At the ML-r2SCAN meta-GGA level, Ag5BiS6 in C2/m, monoclinic shows a Drude plasma frequency of 3.03 eV.

According to ML-r2SCAN meta-GGA, Ho3Co2Al4 in P-6 has a Drude plasma frequency of 2.32 eV.

According to ML-r2SCAN meta-GGA, Ag8ZnNi4 in C2/m, monoclinic has a Drude plasma frequency of 4.99 eV.

At the ML-r2SCAN meta-GGA level, TiAgIr in Cmcm, orthorhombic shows a Drude plasma frequency of 3.58 eV.

According to ML-r2SCAN meta-GGA, YRu2As2 in I4/mmm, tetragonal has a Drude plasma frequency of 4.17 eV.

At the ML-r2SCAN meta-GGA level, TaV2Fe3 in P4/mmm shows a Drude plasma frequency of 4.38 eV.

According to ML-r2SCAN meta-GGA, Zn5IrPtRh14 in P1, triclinic has a Drude plasma frequency of 3.17 eV.

According to ML-r2SCAN meta-GGA, Mg2NiCu5 in P4/mmm, tetragonal has a Drude plasma frequency of 6.92 eV.

According to ML-r2SCAN meta-GGA, Hf2TiV12SnPN3 in P-3m1, trigonal has a Drude plasma frequency of 2.17 eV.

At the ML-r2SCAN+rVV10 level, ScRuSe in R-3m, rhombohedral shows a Drude plasma frequency of 3.29 eV.

According to ML-r2SCAN meta-GGA, YVAl6 in P4/mmm, tetragonal has a Drude plasma frequency of 3.07 eV.

At the ML-r2SCAN meta-GGA level, Nb2V3Ir in P63/mmc shows a Drude plasma frequency of 3.24 eV.

According to ML-r2SCAN meta-GGA, Fe3NiRh2 in P4/mmm, tetragonal has a Drude plasma frequency of 5.40 eV.

According to ML-r2SCAN meta-GGA, ZrCuAl4 in P4/mmm has a Drude plasma frequency of 4.52 eV.

At the ML-r2SCAN meta-GGA level, Ir4Rh6Se5 in Imma, orthorhombic shows a Drude plasma frequency of 2.90 eV.

At the ML-r2SCAN meta-GGA level, Ni8Mo5Au12O20 in Pca2_1, orthorhombic shows a Drude plasma frequency of 2.03 eV.